A fitted model's guesses:

At the ML-r2SCAN+U level, monoclinic LiTi$_4$Mn$_2$P$_2$O$_{15}$ (P2$_1$/c) shows a gap slope with pressure of -29 meV/GPa. According to ML-r²SCAN, LaF3 (Pm-3m) has a gap slope with pressure of 64 meV/GPa.